In place of calculations or measurements, all entries below give a machine-learned model's estimate of what the named method would yield. Some random noise has been added.

For reference, the ML-predicted HSE06 hybrid DFT binding energy of the complex (neutral defects, positive if bound) for Cl at a substitutional site complexed with Na at a substitutional site (ClGe–NaGe) in diamond-cubic germanium is about 2.9 eV.
Our ML-predicted HSE06 hybrid DFT estimate of the pair binding energy for neutral defects (positive means attraction) for Be on Ge's site next to interstitial Hf in diamond-cubic Ge (Fd-3m) is 2.3 eV.
The ML-predicted HSE06 hybrid DFT prediction for the pair binding energy for neutral pair from neutral constituents (positive means attraction) of a S–Pt defect pair (S_i–Pt_Si) in zinc blende Si0.5Ge0.5 (an ordered alloy) is 0.68 eV.
With the ML-predicted HSE06 hybrid DFT functional, the binding energy (positive if they attract) (between neutral defects) for Pt_{Ge}-Mn_{i} in germanium works out to 1.6 eV.
